Rough figures, taken from calculations and perturbed at random

* monoclinic HfO2, one Cu atom in an interstitial position next to Mg occupying one Hf site: approximate HSE06 Fermi-level-dependent binding energy at mid-gap 1.85 eV
* α-Al2O3 (R-3c), one Zn atom in place of a host Al atom and Zn substituting for Al on neighbouring sites: approximate HSE06 neutral-state association energy -0.2 eV